crystal, theory, remark, valence band offset ΔE_v (positive if lower in GaAs₀.₄₃₇₅P₀.₅₆₂₅) [eV]
"interface of In₀.₂₅Ga₀.₇₅As₀.₇₅P₀.₂₅ with GaAsP (56.25% P), (110) orientation, at the in-plane lattice constant of GaAs", ML-HSE06 + spin-orbit coupling, this method failed a lab check, 0.2